{"formula": "Si₅H₉I₂AgO₆", "sg": "P-1", "xc": "ML-r2SCAN+rVV10", "slope of Eg versus pressure [meV/GPa]": -52}
{"formula": "Ti₂Sn₄IrAuO₁₆", "sg": "I4/mcm", "xc": "ML-DFT (r2SCAN)", "slope of Eg versus pressure [meV/GPa]": 5}
{"formula": "BiPdF₇", "sg": "P2₁/c", "xc": "ML-DFT (r2SCAN)", "slope of Eg versus pressure [meV/GPa]": 2}
{"formula": "YGdO3", "sg": "P63/mmc", "xc": "ML-r2SCAN+U", "slope of Eg versus pressure [meV/GPa]": 10}
{"formula": "CdZnPtO₄", "sg": "Cc", "xc": "ML-DFT (r2SCAN)", "slope of Eg versus pressure [meV/GPa]": 18}
{"formula": "K₂MgZnF₆", "sg": "Fm-3m", "xc": "ML-r2SCAN+U", "slope of Eg versus pressure [meV/GPa]": 61}
{"formula": "CaZrN₂", "sg": "I4₁/amd", "xc": "ML-DFT (r2SCAN)", "slope of Eg versus pressure [meV/GPa]": -11}
{"formula": "TlAgS₄", "sg": "P2₁2₁2₁", "xc": "ML-r2SCAN+rVV10", "slope of Eg versus pressure [meV/GPa]": -34}
{"formula": "Lu₆MoO₁₂", "sg": "R-3", "xc": "ML-DFT (r2SCAN)", "slope of Eg versus pressure [meV/GPa]": -17}
{"formula": "LaScTl₆Hg₃O₉", "sg": "P2/m", "xc": "ML-DFT (r2SCAN)", "slope of Eg versus pressure [meV/GPa]": -104}
{"formula": "CoB₂GeO₆", "sg": "R3", "xc": "ML-r2SCAN+U", "slope of Eg versus pressure [meV/GPa]": 3}
{"formula": "BaSb₄O₁₁", "sg": "P6₃22", "xc": "ML-DFT (r2SCAN)", "slope of Eg versus pressure [meV/GPa]": 72}
{"formula": "Mg2TeS", "sg": "Cm", "xc": "ML-r2SCAN+rVV10", "slope of Eg versus pressure [meV/GPa]": 69}
{"formula": "BaCr₁₅O₂₄", "sg": "P1", "xc": "ML-r2SCAN+U", "slope of Eg versus pressure [meV/GPa]": -2}
{"formula": "cobalt(II) iodate (Co(IO₃)₂)", "sg": "P2₁", "xc": "ML-DFT (r2SCAN)", "slope of Eg versus pressure [meV/GPa]": -48}
{"formula": "MnSnCl₄", "sg": "P-1", "xc": "ML-r2SCAN+U", "slope of Eg versus pressure [meV/GPa]": -90}